Machine-learning estimates, not calculations

I-42d CuGaS2(110) on P42/nmc HfO2(100); ML-predicted r2SCAN+rVV10; work of separation W_sep: 1.42 J/m²
Pnma YScO3(100) on P-43m Cu3VSe4(110); ML-predicted r2SCAN+rVV10; work of separation W_sep: 1.02 J/m²
CrB-type TaB(111) on rhombohedral RbLaSe2(11-20); ML-predicted r2SCAN+rVV10 (remark: this method failed a lab check: work of separation); work of separation W_sep: 1.14 J/m²
I4/m Nb4N5(100) on I4/mcm Ni2B(110); ML-predicted r2SCAN+rVV10; work of separation W_sep: 3.69 J/m²
hexagonal Tc(0001) on 1T-PtTe2(0001); ML-predicted r2SCAN+rVV10; work of separation W_sep: 1.98 J/m²
orthorhombic NiSi(001) on tetragonal Hf3Te2(001); ML-predicted r2SCAN+rVV10; work of separation W_sep: 0.67 J/m²
B2 YAg(100) on trigonal GaPO4(10-10); ML-predicted r2SCAN+rVV10 (remark: this method failed a lab check: work of separation); work of separation W_sep: 2.56 J/m²
fcc Ag(110) on cubic SrTl(100); ML-predicted r2SCAN+rVV10; work of separation W_sep: 1.97 J/m²
WC-type MoP(10-11) on cubic CoSi(110); ML-predicted r2SCAN+rVV10; work of separation W_sep: 3.32 J/m²
AlB2-type ThNi2(10-11) on cubic LuRh2(110); ML-predicted r2SCAN+rVV10; work of separation W_sep: 3.6 J/m²
rhombohedral Bi2Se3(0001) on zircon-type YVO4(100); ML-predicted r2SCAN+rVV10; work of separation W_sep: 0.29 J/m²
rhombohedral PdCoO2(0001) on cubic Li2Se(111); ML-predicted r2SCAN+rVV10 (remark: this method failed a lab check: work of separation); work of separation W_sep: 1.66 J/m²